{"compound": "LiMg2AlTe4", "space_group": "I-42m", "system": "at 300 K", "method": "ML-r2SCAN+rVV10", "cutoff frequency for 50% of the phonon heat transport [cm-1]": 30.9}
{"compound": "MgGe6C8", "space_group": "I-4m2", "method": "ML-r²SCAN", "r2SCAN band gap without spin-orbit coupling [eV]": 1.16}